Estimates, from a fitted model

# ML-estimated forbidden gap [eV]; ML-estimated highest phonon frequency [cm-1]; ML-estimated bulk modulus [GPa]; ML-estimated average atomic volume [Å³]; ML-estimated thermal conductivity k [W/(m K)]
BiCuOS0.3Se0.7: 0.86 440 80 17.1 0.80
AgCd2AlS4: 2.56 440 63 23 1.2
Ag2CeAs2S7: 1.61 420 33 23 0.66
Pb0.68Ag0.32Se: 0.34 150 49 26 0.49
Si2CdSe5: 2.61 480 31 26 1.3
VAg6.86Li0.14S6: 1.02 410 49 20 0.32
ErAlSe3: 2.37 370 43 26 1.2
CeHo3S5.4Se0.6: 1.66 320 77 24 1.2
Cd1.84Sr0.16NF: 2.46 530 100 15.2 2.5
Rb1.54Ti7.65Cu0.35O16: 2.83 910 140 12.5 2.1
RuRb2Cl6: 1.71 350 15 27 0.8
Cd0.6Hg0.4Te: 0.56 160 40 34 1.0
Si3B3O2: 1.90 1100 100 12.5 32
In5Cd4KSe12: 1.70 250 29 29 1.2
CdAu2O4: 1.98 640 130 12.8 4.1
AlDyS3: 3.03 450 77 20 1.4